Surrogate-model predictions

ML-predicted r2SCAN+rVV10 predicts that a Pa(110)/SrCN2(01-12) stack (remark: this method failed a lab check: work of separation) has a work of separation of 1.27 J/m².